Estimated by a model fitted to DFT

At the ML-r2SCAN+rVV10 level, fcc Pd(111) on CrB-type TaB(001) shows a work per unit area to separate the interface into two free surfaces of 4.8 J/m2. At the ML-r2SCAN+rVV10 level, Ag(111) on NbC(110) (rock salt structure) (remark: this method has passed no lab check, and failed one on pairs that react) shows a reversible work per unit area to separate the interface into two free surfaces of 2.62 J/m2. According to ML-r2SCAN+rVV10, FeB-type ZrGe(110) on α-CdP2(100) (remark: this method failed a lab check: work of separation) has a work per unit area to separate the interface into two free surfaces of 1.3 J/m2. At the ML-r2SCAN+rVV10 level, tetragonal YPO4(100) on rhombohedral NaYS2(0001) shows a work per unit area to separate the interface into two free surfaces of 0.41 J/m2.